Cu2 Ga1 In1 S1 Te3 (space group P1) / ML-r2SCAN / strongest IR peak position: 295 cm⁻¹